Machine-learning estimates, not calculations

1. TiN (Fm-3m, #225), V_N-mediated Co_N diffusion, rock-salt: surrogate DFT (r2SCAN) migration barrier 3.63 eV
2. 2H-WSe2 (P63/mmc, #194), Al_W–Cu_i pair: ML-hybrid DFT (HSE06) (remark: shallow levels aren't counted) (-1/-2) CTL above the VBM 0.61 eV